Machine-learning estimates for materials that may not exist

At the ML-DFT-r2SCAN level, the La₄TbCo₂Ru₅ (401) surface [C2/m] shows a surface energy σ of 1.2 J m⁻².